Output of a DFT surrogate for materials that may not exist (not calculations).

Tl2Ag2ThSe4 (010) (#12)
functional: ML-r2SCAN+rVV10
valence band maximum below the vacuum level: 4.9 eV

rubidium tetrafluoroaluminate (112) (#127)
functional: ML-r2SCAN meta-GGA
valence band maximum below the vacuum level: 8.4 eV

Ba2(SeO4)(OH)2 (001) (#15)
functional: ML-r2SCAN meta-GGA
valence band maximum below the vacuum level: 5.8 eV

Ag4Si5S8 (110) (#119)
functional: ML-r2SCAN meta-GGA
valence band maximum below the vacuum level: 5.6 eV

BaZn2N2 (001) (#60)
functional: ML-r2SCAN+U
valence band maximum below the vacuum level: 2.5 eV

Ca2Zr5O12 (10-1) (#2)
functional: ML-r2SCAN meta-GGA
valence band maximum below the vacuum level: 6.2 eV

Cd9(SO4)2F16 (0001) (#148)
functional: ML-r2SCAN+rVV10
valence band maximum below the vacuum level: 7.8 eV

KLiCd2As2 (0001) (#164)
functional: ML-r2SCAN+rVV10
valence band maximum below the vacuum level: 1.8 eV

RbSr2SbTe (P63/mmc), (10-10) surface
functional: ML-r2SCAN+rVV10
valence band maximum below the vacuum level: 3.2 eV

Nd2IrO6 (10-2) (#14)
functional: ML-r2SCAN meta-GGA
remark: 4f levels left out
valence band maximum below the vacuum level: 5.9 eV

aluminum arsenide (100) (#136)
functional: ML-r2SCAN+rVV10
valence band maximum below the vacuum level: 5.7 eV

BaBiAuTe3 (P21/m), (10-1) surface
functional: ML-r2SCAN+rVV10
valence band maximum below the vacuum level: 4.0 eV